Task: estimate the ML-HSE06 + spin-orbit coupling result for an Al₀.₈₁₂₅Ga₀.₁₈₇₅As₀.₄₃₇₅P₀.₅₆₂₅/GaAs₀.₀₆₂₅P₀.₉₃₇₅ heterostructure, (110) orientation, at the in-plane lattice constant of GaP (remark: this method failed a lab check).
Answer: valence band offset of the first layer with respect to the second layer -0.14 eV